Machine-learning estimates, not calculations

With ML-HSE06, we obtain for S on the O sublattice as a nearest neighbour of a single Ti atom replacing Hf in polar orthorhombic HfO2 a binding energy (positive if they attract) (S_O(0) + Ti_Hf(0) → S_O–Ti_Hf(0)) of 0.79 eV.
Calculations on Al in place of one C atom next to Be in place of one Si atom in 4H-SiC with ML-HSE06 yield a binding energy for E_F pinned at the valence band's top of 3.36 eV.
Calculations on a single N interstitial and substitutional Sc on the Al site on neighbouring sites in α-Al2O3 (R-3c) with ML-HSE06 yield a fixed-charge binding energy for Sc_Al(0) + N_i(+1) → Sc_Al–N_i(+1) of 0.43 eV.